Estimates for ideal, clean interfaces

[estimated r2SCAN+rVV10] face-centered cubic Al(110)/tetragonal K2PtCl4(001) junction (remark: this method failed a lab check: work of separation): work per unit area to separate the interface into two free surfaces = 0.17 J/m2
[estimated r2SCAN+rVV10] hexagonal Ti2GaC(0001)/TiO2(101) (P42/mnm) junction (remark: this method failed a lab check: work of separation): work per unit area to separate the interface into two free surfaces = 3.72 J/m2
[estimated r2SCAN+rVV10] P63/mmc InSe(0001) on P42/mnm RuIn3(001): work per unit area to separate the interface into two free surfaces = 0.39 J/m2
[estimated r2SCAN+rVV10] CrB-type TaB(010)/cubic GaN(110) junction (remark: this method failed a lab check: work of separation): work per unit area to separate the interface into two free surfaces = 4.11 J/m2
[estimated r2SCAN+rVV10] hexagonal Ru7B3(0001)/hexagonal Ti(0001) junction: work per unit area to separate the interface into two free surfaces = 6.28 J/m2
[estimated r2SCAN+rVV10] rhombohedral NdAlO3(10-11)/orthorhombic YAlO3(110) junction: work per unit area to separate the interface into two free surfaces = 3.24 J/m2
[estimated r2SCAN+rVV10] R3c BiFeO3(11-20) on Pnma CaSnO3(100): work per unit area to separate the interface into two free surfaces = 3.1 J/m2
[estimated r2SCAN+rVV10] Fm-3m Au(100) on Ccce AuSn4(110): work per unit area to separate the interface into two free surfaces = 1.86 J/m2
[estimated r2SCAN+rVV10] C2/c Ta6S(10-1) on P63/mmc Zn(10-10): work per unit area to separate the interface into two free surfaces = 2.42 J/m2
[estimated r2SCAN+rVV10] P-Ti3AlC(111)/orthorhombic SrSn(010) junction: work per unit area to separate the interface into two free surfaces = 1.56 J/m2
[estimated r2SCAN+rVV10] Ce(001) on ScB2(10−11) (aluminium diboride structure) (remark: this method has passed no lab check, and failed one on pairs that react): reversible work per unit area to separate the interface into two free surfaces = 2.49 J/m2
[estimated r2SCAN+rVV10] cubic ZrIr3(100)/tetragonal Cu2ZnSnSe4(001) junction (remark: this method failed a lab check: work of separation): work per unit area to separate the interface into two free surfaces = 2.96 J/m2
[estimated r2SCAN+rVV10] hexagonal Zr3Al3C5(0001)/cubic TbHg(111) junction: work per unit area to separate the interface into two free surfaces = 2.28 J/m2
[estimated r2SCAN+rVV10] hexagonal Ti(10-10)/hexagonal LiPd(10-11) junction: work per unit area to separate the interface into two free surfaces = 3.19 J/m2
[estimated r2SCAN+rVV10] P42/mnm IrO2(100) on Pm-3m TiRe(100): work per unit area to separate the interface into two free surfaces = 5.36 J/m2
[estimated r2SCAN+rVV10] Mg(0001) in contact with TiAl-terminated Ti3AlN(111) (antiperovskite structure) (remark: this method has passed no lab check, and failed one on pairs that react): reversible work per unit area to separate the interface into two free surfaces = 2.19 J/m2
[estimated r2SCAN+rVV10] γ-Ni(100)/triclinic CaGe2O5(100) junction (remark: this method failed a lab check: work of separation): work per unit area to separate the interface into two free surfaces = 1.72 J/m2
[estimated r2SCAN+rVV10] orthorhombic VB(010)/cubic SrMg(100) junction: work per unit area to separate the interface into two free surfaces = 2.67 J/m2
[estimated r2SCAN+rVV10] Fm-3m Ir(111) on P-3m1 Ba3MgNb2O9(11-20) (remark: this method failed a lab check: work of separation): work per unit area to separate the interface into two free surfaces = 1.55 J/m2
[estimated r2SCAN+rVV10] P21/m HfTe3(001) on I-42d CaGeN2(001) (remark: this method failed a lab check: work of separation): work per unit area to separate the interface into two free surfaces = 0.51 J/m2
[estimated r2SCAN+rVV10] hexagonal BN(0001)/cubic CuI(111)B junction: work per unit area to separate the interface into two free surfaces = 0.26 J/m2
[estimated r2SCAN+rVV10] cubic TaC(100)/tetragonal W2B(101) junction: work per unit area to separate the interface into two free surfaces = 3.71 J/m2
[estimated r2SCAN+rVV10] tetragonal Cu2HgSiTe4(110)/stannite-type Cu2CdGeTe4(110) junction: work per unit area to separate the interface into two free surfaces = 1.15 J/m2
[estimated r2SCAN+rVV10] orthorhombic Hf3AlN(001)/trigonal BeF2(10-11) junction (remark: this method failed a lab check: work of separation): work per unit area to separate the interface into two free surfaces = 1.14 J/m2